Read every value below as a machine-learned estimate of what the stated method would give, not as a calculation or measurement. Some random noise has been added.

Our surrogate HSE06 estimate of the pair binding energy (energy of the isolated neutral defects minus that of the neutral pair) for the nearest-neighbour configuration of a single Pt interstitial and substitutional Sb on the Ge site in SiGe (F-43m) is about 0.2 eV.
The surrogate r2SCAN data give the relaxed work of adhesion for an overlayer of Sn(100) on Ga-ended Ti2GaC(0001) (211 MAX structure) with O at a dose of 8.2e14 cm^-2 at the buried interface (remark: not checked against measurements) as 0.11 J/m².
The entry for one H atom in place of a host Si atom and one Ru atom in place of a host Ge atom side by side in SiGe (remark: all defects neutral) records the surrogate HSE06 pair binding energy as about 1.1 eV.
Surrogate r2SCAN predicts the interfacial work of separation for Ir(001) deposited over O at a dose of 1.3e15 cm^-2 on ZrSiO4(100) (zircon structure) (remark: not checked against measurements) to be 0.4 J/m².
What does surrogate HSE06 give for the neutral-interstitial binding energy of the Ni_i defect held at the vacancy-dopant cluster In3V in Ge (Fd-3m)? 1.7 eV.
Modelling the interface between Re(0001) and VB(111) (CrB structure) containing B at a coverage of 0.44 ML (remark: this method has passed no lab check, and failed one on pairs that react) with surrogate r2SCAN+rVV10, one finds that the relaxed separation work (lower of the values for leaving the impurity on the film or on the substrate) is 5.5 J/m2.
Density functional theory with surrogate HSE06 puts the binding energy (cost of moving the two defects far apart, all species neutral) for the Te-on-Se substitution in the first coordination shell of Ge on the W sublattice in bulk 2H-WSe2 at about 0.1 eV.
For reference, the surrogate r2SCAN+rVV10 relaxed work of separation (impurity left on the energetically preferred surface) for Pt(111) in contact with SiO2(001) (α-cristobalite structure) across an interface containing 0.40 ML of C (remark: this method failed a lab check: a work of adhesion's change between two substrates) is 2.2 J/m2.
